However they are worded, all statements below give machine-learned estimates of the named method's results, not calculations or measurements. Some random noise has been added.

The table lists the estimated r2SCAN interface segregation energy (lowest-energy interface site minus semiconductor bulk site) for a substitutional Bi atom where La meets Si(111) (remark: an idealized interface) as -0.57 eV.
With the estimated r2SCAN functional, the energy of segregation (dopant at the optimal interface site minus dopant in the semiconductor) for a single Ti interstitial at the W5Si3/Si(111) interface (remark: an idealized interface) works out to -2.6 eV.
Turning to the P_Ge substitutional defect at the plane of contact between Mo3Si (A15) and Ge(110) (remark: an idealized interface), the estimated r2SCAN dopant segregation energy (best interface site relative to the semiconductor interior, negative if the interface is preferred) amounts to -1.53 eV.
For the interface segregation energy (referenced to the dopant inside the semiconductor, negative if the best interface site attracts it) for the Sn-on-Ge substitution placed at the HfSi2-on-Ge(001) interface (remark: an idealized interface), the estimated r2SCAN value is -0.2 eV.
The entry for interstitial Cu at the interface of Zr2Si on SiGe(001) (remark: an idealized interface) records the estimated r2SCAN segregation energy (final minus initial energy as the dopant leaves the semiconductor interior for the best interface site) as about -1.35 eV.
In the estimated r2SCAN description of Co (hcp) on Si(001) with a single Li interstitial at the interface (remark: an idealized interface), the interface segregation energy is -0.8 eV.
Note that the estimated r2SCAN segregation energy per atom (most stable interface position minus a position inside the semiconductor) for an extra O atom between lattice sites at the Sr/Si(111) interface (remark: an idealized interface) is about -1.2 eV.
Here the best-site segregation energy for a single Fe interstitial at the interface of SiGe(110) with an overlayer of Ca (remark: an idealized interface) is given by estimated r2SCAN as -1.3 eV.
The predicted segregation energy (energy change on moving the dopant from inside the semiconductor to its most stable interface site) for an extra Nb atom between lattice sites in the interfacial region of BeAu/Si(111) (remark: an idealized interface), using estimated r2SCAN, is -1.86 eV.
The estimated r2SCAN segregation energy per dopant atom for Sn on the Si sublattice located at the Si(001)/LaZn boundary (remark: an idealized interface) is -0.75 eV.
In the estimated r2SCAN description of one Al atom in place of a host Ge atom placed at the La-on-Ge(111) interface (remark: an idealized interface), the segregation energy (dopant energy at the best interface site minus that inside the semiconductor) is -1.55 eV.
Density functional theory with estimated r2SCAN puts the segregation energy for Sb on a host lattice site in the interfacial region of amorphous HfO2/Si3Ge(001) (remark: an idealized interface; a learned potential made the glass) at about -0.2 eV.
The estimated r2SCAN value of the bulk-to-interface segregation energy for the Ni_i defect at an interface site in the Y/Si(110) stack (remark: an idealized interface) is -1.7 eV.
Modelling Sb on the Si sublattice at an interface site in the Ti3Cu4/Si(110) stack (remark: an idealized interface) with estimated r2SCAN, one finds that the dopant segregation energy (best interface site relative to the semiconductor interior, negative if the interface is preferred) is -1.7 eV.
For the bulk-to-interface segregation energy of Fe at an interstitial site at an interface site in the Au/Ge(111) stack (remark: an idealized interface), estimated r2SCAN yields -1.9 eV.
